# Machine-learning estimates for known or invented materials (not simulated directly)

compound, space group, case, functional, energy to exchange two nearby atoms [eV]
monoclinic platinum diarsenide (PtAs2), "P21/c, no. 14", "pair of As_Pt and Pt_As antisite defects, charge: 0", ML-r²SCAN, 3.8